A fitted model's guesses (not calculations)

Task: estimate the ML-r2SCAN result for Hf2MgCr3In6 in R-3c.
Answer: elastic constant (C33) 134 GPa

Task: estimate the ML-r2SCAN result for tetragonal Ca-Fe-Ru compound CaFe$_{4}$Ru$_{5}$ in P4/mmm.
Answer: elastic constant (C33) 204 GPa

Task: estimate the ML-r²SCAN+rVV10 result for rhombohedral Sr$_{3}$La$_{2}$Te$_{2}$S$_{4}$ in R$\bar{3}$m.
Answer: elastic constant (C33) 68 GPa

Q: What does ML-r2SCAN give for hexagonal Hf-Mn-Li compound Hf$_{6}$MnLi$_{2}$ in P$\bar{6}$2m?
A: The elastic constant (C33) is 123 GPa.

Q: What does ML-r2SCAN give for hexagonal La$_{2}$Y$_{4}$MgSc$_{6}$Ru$_{3}$ in P6$_{3}$/mmc?
A: The elastic constant (C33) is 82 GPa.

Task: estimate the ML-r²SCAN+U result for triclinic Ta$_{6}$Ni$_{3}$Cl$_{8}$O$_{4}$ in P1.
Answer: elastic constant (C33) 76 GPa

Q: What does ML-r²SCAN+rVV10 give for monoclinic C$_{8}$H$_{16}$N$_{4}$O$_{2}$ in P2$_{1}$/c?
A: The elastic constant (C33) is 28 GPa.

Q: What does ML-r2SCAN give for tetragonal La-Au-Cu compound LaAuCu$_{6}$ in P4/mmm?
A: The elastic constant (C33) is 153 GPa.

Task: estimate the ML-r2SCAN result for orthorhombic MnFe$_{7}$Ge$_{8}$Pt$_{6}$ in Immm.
Answer: elastic constant (C33) 236 GPa

Q: What does ML-r2SCAN give for orthorhombic Rb$_{2}$MgMn$_{2}$ZnAs$_{4}$ in C222?
A: The elastic constant (C33) is 50 GPa.

Q: What does ML-r²SCAN+rVV10 give for triclinic K$_{2}$PaNpTe$_{4}$ (potassium protactinium neptunium telluride) in P1?
A: The elastic constant (C33) is 49 GPa.

Task: estimate the ML-r2SCAN result for monoclinic Hf$_{4}$GaGe$_{4}$ (hafnium gallium germanide) in C2/m.
Answer: elastic constant (C33) 221 GPa

Q: What does ML-r2SCAN give for tetragonal La-Mg-Bi compound La$_{14}$MgBi in P4/mmm?
A: The elastic constant (C33) is 41 GPa.

Q: What does ML-r2SCAN give for tetragonal Zr-Rh-Zn-Al compound ZrRh$_{4}$Zn$_{2}$Al in P4/mmm?
A: The elastic constant (C33) is 295 GPa.

Q: What does ML-r2SCAN give for Zr3LaMn3 in C2/m?
A: The elastic constant (C33) is 104 GPa.

Task: estimate the ML-r2SCAN result for monoclinic Zn$_{8}$MnAl$_{15}$O$_{32}$ (zinc manganese aluminum oxide) in C2/m.
Answer: elastic constant (C33) 350 GPa

Q: What does ML-r2SCAN give for tetragonal ZrV$_{2}$Zn$_{6}$CuMo$_{2}$ in P4/mmm?
A: The elastic constant (C33) is 196 GPa.

Q: What does ML-r2SCAN give for orthorhombic Nb-Pd compound NbPd$_{3}$ in Pmmn?
A: The elastic constant (C33) is 337 GPa.

Task: estimate the ML-r2SCAN result for orthorhombic Lu$_{5}$W$_{2}$C$_{7}$ (lutetium tungsten carbide) in Cmmm.
Answer: elastic constant (C33) 341 GPa

Q: What does ML-r²SCAN+rVV10 give for trigonal Cd$_{5}$TeSe$_{4}$ in P3m1?
A: The elastic constant (C33) is 83 GPa.

Q: What does ML-r2SCAN give for monoclinic Rh-Zn-Sn compound Rh$_{2}$ZnSn$_{4}$ in C2/m?
A: The elastic constant (C33) is 150 GPa.

Q: What does ML-r2SCAN give for tetragonal Hf-Fe-Mn compound Hf$_{5}$FeMn$_{4}$ in P4/mmm?
A: The elastic constant (C33) is 158 GPa.

Q: What does ML-r2SCAN give for Y8Se4PS3 in R-3m?
A: The elastic constant (C33) is 130 GPa.

Q: What does ML-r2SCAN give for MgW3O9 in P-3m1?
A: The elastic constant (C33) is 243 GPa.